{"formula": "single-layer SnS/Td-MoTe2 interface", "xc": "ML-r²SCAN+rVV10 with HSE06 band edges", "remark": "this method failed a lab check", "φBn [eV]": 1.62}
{"formula": "Cl7 Mo2 Na1 O2", "sg": "C2/c, #15", "xc": "ML-HSE06", "electronic dielectric constant": 3.00}
{"formula": "As4 Cd1 Sn2 Zn1", "sg": "I-4, #82", "case": "Sn vacancy, in the growth limit that most favours this defect", "xc": "ML-r²SCAN with HSE06 band edges", "remark": "further charges may be stable", "formation energy with the Fermi level at midgap [eV]": 1.64}
{"formula": "melt-quenched amorphous Ge50Te18Se32", "xc": "ML-r²SCAN+rVV10", "remark": "a learned potential made the glass", "E_form [eV per atom]": -0.04}